ML-r2SCANh predicts that Zn4Ta2O9 (C2/c) has a formation energy from the elements of -2.35 eV per atom.
ML-DFT-r2SCAN gives TaSc2NiRh2Sn3 (Amm2) a formation energy from the elements of -0.68 eV per atom.
ML-r2SCAN+rVV10 predicts that Li8Ga3C18 (P3m1) has a formation energy from the elements of -0.14 eV per atom.
ML-r2SCAN+U gives U2Pu3O10 (C2/m) a formation energy from the elements of -3.64 eV per atom.
ML-r2SCANh gives Na3Zr3Zn2Cu3P2S15 (Cmcm) a formation energy from the elements of -1.13 eV per atom.
ML-r2SCAN+U predicts that CuAsO4 (C2/c) has a formation energy from the elements of -0.98 eV per atom.
ML-DFT-r2SCAN gives ScTa4SiNi2Ir2 (R32) a formation energy from the elements of -0.54 eV per atom.
ML-HSE06+D3 predicts that SrSiCuTe2 (Pnma) has a formation energy from the elements of -0.70 eV per atom.
ML-DFT-r2SCAN predicts that ZrBPd7Pt2Au3 (P2/m) has a formation energy from the elements of -0.36 eV per atom.
ML-DFT-r2SCAN gives Sr2ScV4P3 (P-4m2) a formation energy from the elements of -0.79 eV per atom.
ML-DFT-r2SCAN gives Nb4NS4 (I4/mcm) a formation energy from the elements of -1.16 eV per atom.
ML-r2SCAN+rVV10 predicts that Hg7Cd24PtTe32 (I4/mmm) has a formation energy from the elements of -0.37 eV per atom.
ML-DFT-HSE06 gives beryllium silicon nitride (P3m1) a formation energy from the elements of -1.05 eV per atom.
ML-DFT-r2SCAN gives Nd3TiGa12 (P4/mmm) a formation energy from the elements of -0.47 eV per atom.
ML-DFT-r2SCAN gives Th2Zr3Zn2InRh4 (Fm-3m) a formation energy from the elements of -0.66 eV per atom.
ML-DFT-r2SCAN predicts that Tc5BeSi2 (I4/mcm) has a formation energy from the elements of -0.37 eV per atom.